Task: estimate the ML-r2SCAN result for AgBi2InS5 (Cmc21) (at 300 K).
Answer: isotopically pure lattice thermal conductivity 0.7 W/(m K)

Q: What does ML-r2SCAN+rVV10 give for AuAlGeTe4 (I-4, #82) (temperature: 300)?
A: The mean lattice thermal conductivity with one isotope of each element at 300 K by the Boltzmann equation in r2SCAN is 1.3 W/(m K).